# Output of a DFT surrogate (not first-principles results)

formula	functional	remark	refractive index at 633 nm
amorphous AlInZnOx (Al:In:Zn = 47:45:8)	ML-r2SCAN with HSE06's shift	a learned potential made the glass; this method failed a lab check	1.891